ML estimates for possibly hypothetical materials:

Task: estimate the ML-r²SCAN+rVV10 result for a (01-14)-oriented trigonal Ca4Zn2As2Te3 surface [P-3m1].
Answer: ionization energy 4.1 eV

Task: estimate the ML-DFT (r2SCAN) result for a (11-1)-oriented monoclinic PbYbF5 surface [C2/c].
Answer: ionization energy 7.2 eV